Predictions of a model fitted to DFT (not simulated directly).

compound  symmetry  theory  result
Ti2W2PtC3  #194  ML-DFT (r2SCAN)  plasma frequency 3.4 eV
Mg2ZnAl9  #123  ML-r2SCAN+rVV10  plasma frequency 9.3 eV
HfAlGe  R-3  ML-DFT (r2SCAN)  plasma frequency 3.7 eV
Hf6FeC3  #11  ML-DFT (r2SCAN)  plasma frequency 1.9 eV
Zr6LuO  R-3  ML-DFT (r2SCAN)  unscreened plasma frequency ω_p from the r²SCAN functional 2.5 eV
MgTaRu2  #123  ML-DFT (r2SCAN)  plasma frequency 5.1 eV
YbYMn6Si8  #164  ML-DFT (r2SCAN)  plasma frequency 1.8 eV
LuCo2SnN  Cmcm  ML-DFT (r2SCAN)  plasma frequency 2.3 eV
Sr3Ac3PdAu3  #160  ML-DFT (r2SCAN)  plasma frequency 2.3 eV
BaZn  #221  ML-DFT (r2SCAN)  plasma frequency 4.7 eV
LaSc2Sb3Se3  I-4  ML-r2SCAN+rVV10  plasma frequency 3.9 eV
Cu2GeAl  #194  ML-DFT (r2SCAN)  plasma frequency 6.8 eV
Ti3Al2Ga7Mo  #164  ML-DFT (r2SCAN)  plasma frequency 3.4 eV
Cs4V8Ni3P16Rh  #63  ML-DFT (r2SCAN)  plasma frequency 1.6 eV
Nd2MnIr4Si3  #115  ML-DFT (r2SCAN)  plasma frequency 2.1 eV
AgZn7In2Sn2  #139  ML-DFT (r2SCAN)  plasma frequency 6.7 eV